{"formula": "Al impurity in Au at T = 550 K", "xc": "ML-r2SCAN meta-GGA", "GB segregation free energy [eV]": -0.29}
{"formula": "Te impurity in Ti at T = 850 K", "xc": "ML-r2SCAN meta-GGA", "GB segregation free energy [eV]": -0.44}
{"formula": "As impurity in Ta at T = 850 K", "xc": "ML-r2SCAN meta-GGA", "GB segregation free energy [eV]": -1.42}
{"formula": "Te impurity in Cu at T = 650 K", "xc": "ML-r2SCAN meta-GGA", "GB segregation free energy [eV]": -0.94}
{"formula": "Cr in Pt at 650 K", "xc": "ML-r2SCAN meta-GGA", "GB segregation free energy [eV]": 0.07}
{"formula": "Sb impurity in Ag at T = 550 K", "xc": "ML-r2SCAN meta-GGA", "GB segregation free energy [eV]": -0.17}
{"formula": "H impurity in Ru at T = 650 K", "xc": "ML-r2SCAN meta-GGA", "GB segregation free energy [eV]": -0.50}
{"formula": "Sc impurity in Ru at T = 650 K", "xc": "ML-r2SCAN meta-GGA", "GB segregation free energy [eV]": -0.56}
{"formula": "In impurity in Ag at T = 600 K", "xc": "ML-r2SCAN meta-GGA", "GB segregation free energy [eV]": -0.12}
{"formula": "barium in hexagonal close-packed cobalt at 650 K", "xc": "ML-r2SCAN meta-GGA", "GB segregation free energy [eV]": -2.05}
{"formula": "Tl impurity in Al at T = 750 K", "xc": "ML-r2SCAN meta-GGA", "GB segregation free energy [eV]": -0.74}
{"formula": "V impurity in Pt at T = 450 K", "xc": "ML-r2SCAN meta-GGA", "GB segregation free energy [eV]": -0.01}